Estimates for ideal, clean interfaces

| Compound | Method | Remark | Result |
|---|---|---|---|
| MgTi₂O₅ (001) (Cmcm)/MgV₂O₆ (001) (C2/m) interface | ML-r²SCAN+rVV10 | - | ideal work of separation (W_sep) 0.91 J/m2 |
| Hf₅Al₃N (0001) (P6₃/mcm)/PtIn₂ (111) (Fm3̄m) interface | ML-r²SCAN+rVV10 | - | ideal work of separation (W_sep) 3.16 J/m2 |
| Pbcn W2C(111) on Pm-3m SmRh(100) | ML-r²SCAN+rVV10 | - | ideal work of separation (W_sep) 4.6 J/m2 |
| CuAu (101) (P4/mmm)/Ti₃AlC (100) (Pm3̄m) interface | ML-r²SCAN+rVV10 | - | ideal work of separation (W_sep) 3.03 J/m2 |
| Pm-3m YbHg(100) on Pnma GdGaO3(100) | ML-r²SCAN+rVV10 | this method failed a lab check: work of separation | ideal work of separation (W_sep) 1.63 J/m2 |
| CuAl (101̄) (C2/m)/PtGe₂ (010) (Pnnm) interface | ML-r²SCAN+rVV10 | - | ideal work of separation (W_sep) 2.16 J/m2 |
| Sn (100) (I4₁/amd)/Co₂FeGa (100) (Fm3̄m) interface | ML-r²SCAN+rVV10 | - | ideal work of separation (W_sep) 2.92 J/m2 |
| P63/mcm Zr5Si3(10-10) on Pmc21 AlGaN2(100) [wurtzite (11-20)] | ML-r²SCAN+rVV10 | this method failed a lab check: work of separation | ideal work of separation (W_sep) 3.02 J/m2 |
| AlTi₄N₃ (0001) (P6₃/mmc)/NiAl (110) (Pm3̄m) interface | ML-r²SCAN+rVV10 | - | ideal work of separation (W_sep) 4.51 J/m2 |
| Fd-3m ZrMo2(111) on R-3m Bi(0001) | ML-r²SCAN+rVV10 | - | ideal work of separation (W_sep) 2.23 J/m2 |
| Ir₃Si (001) (I4/mcm)/ScB₂ (112̄0) (P6/mmm) interface | ML-r²SCAN+rVV10 | - | ideal work of separation (W_sep) 5.27 J/m2 |
| LiI (100) (Fm3̄m)/KCl (100) (Fm3̄m) interface | ML-r²SCAN+rVV10 | - | ideal work of separation (W_sep) 0.34 J/m2 |
| Zr₅Si₃ (101̄0) (P6₃/mcm)/ScGe₂ (021) (Cmcm) interface | ML-r²SCAN+rVV10 | - | ideal work of separation (W_sep) 3.22 J/m2 |
| Pt₅Se₄ (001) (P2₁/c)/GaAs (110) (F4̄3m) interface | ML-r²SCAN+rVV10 | this method failed a lab check: work of separation | ideal work of separation (W_sep) 0.74 J/m2 |
| GdGaO₃ (100) (Pnma)/La₂Hf₂O₇ (110) (Fd3̄m) interface | ML-r²SCAN+rVV10 | - | ideal work of separation (W_sep) 1.29 J/m2 |
| HfSiS (001) (P4/nmm)/ZrO₂ (100) (P4₂/nmc) interface | ML-r²SCAN+rVV10 | this method failed a lab check: work of separation | ideal work of separation (W_sep) 0.8 J/m2 |
| Pb (001)/polar orthorhombic hafnia-structured HfO₂ (100) stack | ML-r²SCAN+rVV10 | this method failed a lab check: a work of adhesion's change between two substrates | separation work 0.45 J/m2 |
| TiAl₃ (101) (I4/mmm)/BaAg₂ (011) (Imma) interface | ML-r²SCAN+rVV10 | - | ideal work of separation (W_sep) 1.83 J/m2 |
| R32 Ni3Se2(11-20) on Pnnm CrB4(001) | ML-r²SCAN+rVV10 | - | ideal work of separation (W_sep) 3.55 J/m2 |
| PtCoO₂ (112̄0) (R3̄m)/MgBr₂ (0001) (P3̄m1) interface | ML-r²SCAN+rVV10 | this method failed a lab check: work of separation | ideal work of separation (W_sep) 0.42 J/m2 |
| Pm-3m NdB6(111) on P63/mmc Tl(0001) | ML-r²SCAN+rVV10 | - | ideal work of separation (W_sep) 0.85 J/m2 |
| TiC (100) (Fm3̄m)/TmTl (110) (Pm3̄m) interface | ML-r²SCAN+rVV10 | - | ideal work of separation (W_sep) 2.23 J/m2 |
| ZrSi₂ (010) (Cmcm)/AgAlTe₂ (110) (I4̄2d) interface | ML-r²SCAN+rVV10 | this method failed a lab check: work of separation | ideal work of separation (W_sep) 1.58 J/m2 |
| ZrN (100) (Fm3̄m)/TbMg (110) (Pm3̄m) interface | ML-r²SCAN+rVV10 | - | ideal work of separation (W_sep) 1.91 J/m2 |
| Ta₂B (211) (I4/mcm)/TaIrTe₄ (001) (Pmn2₁) interface | ML-r²SCAN+rVV10 | - | ideal work of separation (W_sep) 1.42 J/m2 |
| Pd₂Si (0001) (P6̄2m)/Er₂O₂Se (0001) (P3̄m1) interface | ML-r²SCAN+rVV10 | this method failed a lab check: work of separation | ideal work of separation (W_sep) 1.53 J/m2 |
| Pmmn TaNi3(010) on Fm-3m Li2Te(110) | ML-r²SCAN+rVV10 | this method failed a lab check: work of separation | ideal work of separation (W_sep) 1.67 J/m2 |
| V₃Si (100) (Pm3̄n)/Ti₉Se₂ (010) (Pbam) interface | ML-r²SCAN+rVV10 | - | ideal work of separation (W_sep) 3.15 J/m2 |
| Pm-3n Nb3Au(110) on Pnma GdAlO3(100) | ML-r²SCAN+rVV10 | this method failed a lab check: work of separation | ideal work of separation (W_sep) 2.5 J/m2 |
| Fm-3m La(111) on Fm-3m Co2MnSi(111) | ML-r²SCAN+rVV10 | - | ideal work of separation (W_sep) 3.69 J/m2 |
| CaSO₄ (100) (Cmcm)/SrZn₂P₂ (0001) (P3̄m1) interface | ML-r²SCAN+rVV10 | - | ideal work of separation (W_sep) 0.38 J/m2 |
| Sb (0001) (R3̄m)/Ni (111) (Fm3̄m) interface | ML-r²SCAN+rVV10 | - | ideal work of separation (W_sep) 1.86 J/m2 |